compound & symmetry & system & theory & result \\
\hline
Ba2CeN2 & P4/nmm & - & ML-r²SCAN+rVV10 & E$_{f}$ -1.0 eV per atom \\
TaTi$_{6}$Al$_{6}$B$_{12}$Cl$_{3}$ & #12 & (20$\bar{3}$) surface plane & an ML model of the study of adsorption in HSE06+D4 (starting from r²SCAN's structures) & HSE06-D4 E$_{ad}$ of O -1.8 eV \\
Ba2ZrTe2Se2 & Pma2 & Se migration by the interstitial mechanism, path: the easiest & ML-r²SCAN+rVV10 on a learned potential's paths & barrier height for migration 0.5 eV \\
NiSi(GaO3)2 & R-3 & - & ML-r²SCAN & compression modulus 230 GPa \\